# A fitted model's guesses for known or invented materials

1. CaAuZn2Sn (space group I4mm): ML-DFT-r2SCAN sunlight absorbed by an opaque piece 39.3 %